Estimates from a network trained on simulations for possibly hypothetical materials (not first-principles results)

RbGd₂CuS₄ (Cmcm, No. 63); ML-r²SCAN (remark: without LO-TO splitting); ω_max(Γ) 326 cm^-1
InGa₂CuTe₂ (Fm-3m, No. 225); ML-HSE; estimated bandgap energy 0.00 eV
TiNb3Zn (I4mm); ML-r²SCAN; bulk elastic modulus 146 GPa
CrSiO₄ (I4₁/amd, No. 141); ML-r2SCAN+U; bulk elastic modulus 237 GPa
TaN in contact with AlGaN₂(000-1); ML-r²SCAN; interfacial energy σ -1.24 J/m²
SiNb gate on a-SiO₂; ML-r²SCAN (remark: a learned potential made the glass; this method failed a lab check); effective metal work function 4.26 eV
Ni26Sc8N9 (Amm2), (010) surface; ML-BEEF-vdW, on RPBE's structures; BEEF-vdW sulfur adsorption energy E_ads -2.27 eV
Pr₄SiSe₃ (I4/mmm, No. 139); ML-r²SCAN (remark: 4f levels left out); estimated bandgap energy 0.00 eV